Surrogate-model predictions

ML-r2SCAN+rVV10 predicts that P213 PtAl(111) on I4/m Ti4O5(100) has an interface separation energy of 3.22 J/m2.
ML-r2SCAN+rVV10 gives perovskite KTaO3 (100) covered by hexagonal WN (10-10) (remark: this method failed a lab check: work of separation) an interface separation energy of 0.67 J/m2.